compound, symmetry, case, functional, remark, result
cubic Hg₂Mg₂OF₆, #227, Fe replacing Mg (Fe_Mg), "an ML model of the study of a defect (r2SCAN, against HSE06's band edges, with one trapped carrier's self-interaction removed)", further charges may be stable, "defect formation energy E_f (E_F at midgap, most favorable chemical potentials) -0.36 eV"
orthorhombic VBaKO₄, #62, "vanadium-on-Ba antisite, at the chemical potential limit most favorable to the defect", ML-r2SCAN with HSE06 band edges, further charges may be stable, ΔH_f (E_F = E_VBM + E_g/2) 1.79 eV